Machine-learning estimates, not calculations

## tetragonal SrTiO3, Re(i) in charge state +3
estimated r2SCAN results
long-range migration barrier: 2.3 eV

## GeO2 (P42/mnm), O-site I with an adjacent O vacancy carrying total charge +1, rutile
ML-estimated r2SCAN results
migration enthalpy: 3.76 eV

## Al2O3 (R-3c), -2 state of Se_O + V_O complex, corundum
ML-estimated r2SCAN results
kinetic barrier to long-range diffusion: 5.13 eV

## Y3Al5O12 (Ia-3d), migration of interstitial Ni, garnet, charge +1
estimated HSE06 results
migration energy: 0.5 eV

## LaAlO3 (R-3c), rhenium migration by the interstitial mechanism, rhombohedral, charge +2
ML-r2SCAN results
long-range migration barrier: 2.08 eV

## CaF2 (Fm-3m), Y migration by the vacancy mechanism, fluorite-type, on Ca's site, paired with a vacancy of Ca, charge -1
surrogate r2SCAN results
rate-limiting migration barrier: 2.73 eV

## ZrO2 (P21/c), Al interstitial carrying total charge +1, monoclinic
surrogate HSE06 results
migration barrier: 2.5 eV

## ZrSiO4 (I41/amd), Ta_int carrying total charge +3, zircon-type
estimated r2SCAN results
energy barrier for diffusion (excluding formation): 0.56 eV

## CdTe, Sr_i carrying total charge +2, zinc-blende
ML-predicted HSE06 results
migration barrier: 1.11 eV

## HfSiO4, interstitial Mn atom [+3], zircon-type
ML-predicted r2SCAN results
kinetic barrier to long-range diffusion: 0.73 eV

## Cu2O (Pn-3m), Hf interstitial, q = +2, cuprite
ML-estimated r2SCAN results
hopping barrier for long-range diffusion: 0.82 eV

## WS2, diffusing Cl interstitials carrying total charge -1, bulk 2H
ML-estimated r2SCAN results
long-range migration barrier: 0.97 eV

## SiC (F-43m), H_Si-V_Si pair with charge -2, 3C
ML-predicted r2SCAN results
rate-limiting migration barrier: 4.47 eV

## fcc Cu, Na on Cu moving with a neighbouring V_Cu
estimated r2SCAN results
kinetic barrier to long-range diffusion: 0.95 eV

## GaP, Ge(i) in charge state +2, zinc-blende
surrogate HSE06 results
kinetic barrier to long-range diffusion: 1.45 eV

## LiTaO3, diffusing Br interstitials in the +1 charge state, rhombohedral
ML-r2SCAN results
migration enthalpy: 1.03 eV

## C (Fd-3m), interstitially diffusing Ga with charge -1, diamond-cubic
ML-predicted r2SCAN results
long-range migration barrier: 3.54 eV

## fluorite-type CoSi2, W_Si–V_Si pair
surrogate r2SCAN results
migration barrier: 2.32 eV

## TaN (P-6m2), substitutional Al on the N sublattice diffusing with a N vacancy, WC-type
estimated r2SCAN results
migration enthalpy: 5.01 eV

## SnO2, Hf atom at an interstitial site with charge +3, rutile
ML-r2SCAN results
diffusion barrier: 1.39 eV

## HfO2, Cr interstitial in charge state +2, polar orthorhombic
estimated r2SCAN results
migration barrier: 2.65 eV

## SiO2, Sb(i) in the +1 charge state, α-quartz
estimated r2SCAN results
diffusion barrier: 0.58 eV

## YF3 (Pnma), Pt on interstitial sites [0], orthorhombic
ML-predicted r2SCAN results
hopping barrier for long-range diffusion: 1.16 eV

## wurtzite BeO, interstitial Ge atom with charge +2
estimated r2SCAN results
migration barrier: 1.38 eV